ML estimates for materials that may not exist

ML-r2SCAN+rVV10 with HSE06 band edges run on Bi2O21S6 (P-1), point defect H_i, at the chemical potential limit most favorable to the defect (remark: further charges may be stable) finished: formation energy (EF = Eg/2) = 0.79 eV
ML-r2SCAN+rVV10 with HSE06 band edges run on monolayer PbI2 on RhTe2 (remark: this method failed a lab check) finished: electron barrier height = 0.78 eV
ML-r²SCAN run on Hg23Th6 (Fm-3m), (100) face finished: surface energy γ = 0.71 J m⁻²
ML-r2SCAN+rVV10 run on BaCaHgSb2 (Cmc21), T = 300 K finished: kL (no isotope scattering) = 0.94 W/m·K
ML-r²SCAN run on As5Ba5O14 (P-3m1) finished: bulk modulus B0 = 58 GPa
ML-r²SCAN run on CrIr2 (P6/mmm), (11-22) face finished: surface energy γ = 2.67 J m⁻²
ML-r²SCAN run on La2GaGe (Amm2) finished: predicted band gap = 0.00 eV
ML-r²SCAN run on CaBi2/F-terminated diamond(001) contact finished: interfacial energy γ = -3.72 J m⁻²
ML-r2SCAN+U run on Li4Mg5Ge3O16 (P2), neutral O vacancy, O-rich finished: formation enthalpy = 0.30 eV
ML-HSE run on barium ditelluride (I4/mcm), point defect Br_Te (remark: further charges may be stable) finished: (+/0) charge transition level above the VBM = 0.11 eV
ML-r²SCAN run on Ge2LaRu2Zr (P-3m1), (0001) face finished: work function φ = 2.05 eV
ML-r2SCAN and r2SCAN+rVV10 run on BiS4Sc3Te2 (P1) finished: high-frequency dielectric constant = 10.0